To the reader: each result here is what a machine-learned model estimates the named functional would give, not a calculation or measurement. Some random noise has been added.

With exchange and correlation described by ML-predicted r2SCAN, the dopant segregation energy for the vanadium interstitial at the interface of Ge(110) with an overlayer of YSi (remark: an idealized interface) is -2.9 eV.
Applied to Cu on the Si sublattice and a single Cu atom replacing Ge on neighbouring sites in SiGe, ordered as zinc blende (the real alloy is random), ML-predicted HSE06 gives the binding energy (drop in energy from two distant neutral defects to one neutral pair) as 0.48 eV.
The value we adopt for the ML-predicted HSE06 binding energy (cost of moving the two defects far apart, all species neutral) of a pair of adjacent defects in SiGe comprising one O atom in place of a host Si atom and Ca substituting for Si is 2.56 eV.
Modelling Al3Sc(111) on Ta2C(01-11) (anti-CdI2 structure) with Al at 0.17 monolayer coverage between them (remark: not checked against measurements) with ML-predicted r2SCAN, one finds that the relaxed interfacial work of separation is about 2.3 J/m².
